Rough figures, taken from calculations and perturbed at random

The H-Nb pair (H_{i}–Nb_{W}) in 2H-Se2W (space group #194) was studied in approximate DFT-HSE06, where its association energy (energy released on pairing) for Fermi energy at mid-gap equals 1.16 eV. A silicon–germanium divacancy (VSi–VGe) in zinc-blende GeSi (space group #216) (chemically ordered alloy) was studied in approximate DFT-HSE06 (remark: v_Ge–v_Si can rearrange into a lower defect; v_Ge(-2) can rearrange into a lower defect), where its association energy (energy released on pairing) for Vac_{Ge} (q = -2) + Vac_{Si} (q = -1) ⇌ (Vac_{Ge}–Vac_{Si}) (q = -3) equals 1.79 eV.